Approximate values: calculated results with some random noise added.

System: Cu(001)/W2C(101); functional: approximate r2SCAN+rVV10; work of separation: 3.73 J m⁻².
The work of separation obtained with approximate r2SCAN+rVV10 for Cr(100) (Im-3m) covered by NdTe(100) (Fm-3m) is 1.8 J m⁻².
The approximate r2SCAN+rVV10 result for the work of separation of AlInAs2(112) (P-4m2) [zincblende (110)] covered by RbLaO2(10-14) (R-3m) is about 0.17 J m⁻².
In the approximate r2SCAN+rVV10 description of AgCd2GaS4(110) (Pmn21) covered by BaPdS2(110) (Cmcm), the work of separation is about 0.28 J m⁻².
Property: work of separation; system: Pt(111) on TaSi2(10−11) (C40 structure) (remark: this method failed its lab check); approximate r2SCAN+rVV10 value: about 4.71 J m⁻².
For the work of separation for CdS(11-20) (P63mc) covered by AlF3(01-12) (R-3c), the approximate r2SCAN+rVV10 value is about 0.6 J m⁻².
Entry for CuAu(101) on N-ended MoN(11−20) (δ-MoN structure): approximate r2SCAN+rVV10 work of separation = about 1.5 J m⁻².
Our approximate r2SCAN+rVV10 estimate of the work of separation for NiS(11-20) (R3m) covered by W(100) (Pm-3n) is 3.76 J m⁻².
In approximate r2SCAN+rVV10, the work of separation associated with HfZrO4(110) (P-1) [baddeleyite (110)] covered by Zn2V2O7(110) (C2/m) is 1.4 J m⁻².
The approximate r2SCAN+rVV10 data give the work of separation for In(101)/baddeleyite-structured ZrO2(111) (remark: this method failed a lab check: a work of adhesion's change between two substrates) as 0.46 J m⁻².
Estimated work of separation for Ba(110)/B-terminated ScB2(11−21) (approximate r2SCAN+rVV10): 2.52 J m⁻².
Applied to Ru(0001)/HfN(001), approximate r2SCAN+rVV10 gives the work of separation as 4.5 J m⁻².
Question: For BeO(10-10) (P63mc) covered by Rb2PtC2(10-10) (P-3m1), what is the work of separation in approximate r2SCAN+rVV10? Answer: 0.38 J m⁻².
Note that the approximate r2SCAN+rVV10 work of separation for Pm-3m YbIn(110) on P6222 NbSi2(10-10) is about 2.26 J m⁻².
